crystal; symmetry; case; functional; surface energy [J/m²]
Nb13Si2(1 1 0) slab; P-1; -; ML-r²SCAN; 2.34
GeTe(11-20) slab; R3m; -; ML-r²SCAN+rVV10; 0.47
Sc2Ni3Zn(10-11) slab; P-3m1; -; ML-r²SCAN; 1.67
TlTmTe2; R-3m; (0001) surface; ML-r²SCAN+rVV10; 0.31
BaSrRhP(1 1 3) slab; Amm2; -; ML-r²SCAN; 0.60
H-phase Ti2AlN(0001) slab; -; -; ML-r²SCAN+rVV10; 2.56
Sr3SiSe4(0 0 1) slab; I-42m; -; ML-r²SCAN+rVV10; 0.47
W2ReC3(0001) slab; P-62c; -; ML-GGA-PBEsol; 3.75